These calculated values have been blurred a little, so none is exact

Q: What does approximate HSE06 give for a nearest-neighbor pair of substitutional lanthanum on the hafnium sublattice and lanthanum replacing a hafnium atom in ferroelectric orthorhombic HfO2 (remark: the host may rearrange around La_Hf–La_Hf(+2); the host may rearrange around La_Hf(+1))?
A: The binding energy of the complex formed via La_Hf(+1) + La_Hf(+1) → La_Hf–La_Hf(+2) is 0.48 eV.

Task: estimate the approximate HSE06 result for N on C's site next to interstitial N in 4H-SiC.
Answer: energy of the +2/+1 transition above the valence band top 0.83 eV

Q: What does approximate r2SCAN give for the interstitial C atom with charge -2 in Y2O3 (bixbyite)?
A: The migration barrier (along [0 1 0]) is 1.86 eV.